Surrogate-model predictions for materials that may not exist (not calculations):

## orthorhombic RuP2(010)/orthorhombic NaMgF3(001)
ML-r2SCAN+rVV10 results
remark: this method failed a lab check
ideal work of separation: 0.55 J/m2

## Cmc21 ZrGeTe4(010) on P-31m Li2ZrF6(10-11)
ML-r2SCAN+rVV10 results
remark: this method failed a lab check
ideal work of separation: 0.14 J/m2